# Values estimated by a neural network for known or invented materials (not first-principles results)

Q: What does ML-r2SCAN with HSE06 band edges give for InP(001) covered by TaNi3 (remark: this method failed a lab check)?
A: The electron barrier is 0.41 eV.

Task: estimate the ML-r2SCAN with HSE06 band edges result for 6H-SiC(0001) covered by Sc3Si5 (remark: this method failed a lab check).
Answer: electron barrier 0.92 eV

Q: What does ML-r2SCAN with HSE06 band edges give for Si(111) covered by Y2C (remark: this method failed a lab check)?
A: The electron barrier is 0.31 eV.

Task: estimate the ML-r2SCAN with HSE06 band edges result for ZnO(000-1) covered by ErPt2 (remark: this method failed a lab check; 4f levels left out).
Answer: electron barrier -0.07 eV

Task: estimate the ML-r2SCAN with HSE06 band edges result for ZrAl3 on AlAs(001) (remark: this method failed a lab check).
Answer: electron barrier 0.70 eV

Task: estimate the ML-r2SCAN with HSE06 band edges result for GaN(000-1) covered by HfGe (remark: this method failed a lab check).
Answer: electron barrier 0.67 eV

Q: What does ML-r2SCAN with HSE06 band edges give for ZnS(110) covered by W2B (remark: this method failed a lab check)?
A: The electron barrier is 1.17 eV.

Q: What does ML-r2SCAN with HSE06 band edges give for Nb3Ir on ZnO(000-1) (remark: this method failed a lab check)?
A: The electron barrier is 0.21 eV.

Q: What does ML-r2SCAN with HSE06 band edges give for O-terminated diamond(001) covered by Hf3Rh5 (remark: this method failed a lab check)?
A: The electron barrier is 3.44 eV.

Task: estimate the ML-r2SCAN with HSE06 band edges result for GaN(000-1) covered by Mo2C (remark: this method failed a lab check).
Answer: electron barrier 1.17 eV

Q: What does ML-r2SCAN with HSE06 band edges give for GaN(10-10) covered by Ni5Ga3 (remark: this method failed a lab check)?
A: The electron barrier is 1.20 eV.

Q: What does ML-r2SCAN with HSE06 band edges give for TiGa3 on Ge(001) (remark: this method failed a lab check)?
A: The electron barrier is 0.51 eV.